InAs/In$_{0.375}$Al$_{0.25}$Ga$_{0.375}$As interface, pseudomorphic on GaAs(001) | ML-HSE06 + spin-orbit coupling (remark: this method failed a lab check) | hole barrier from the first layer into the second: 0.33 eV
VN on SiGe(001) | ML-r2SCAN meta-GGA | interface energy: 0.92 J/m²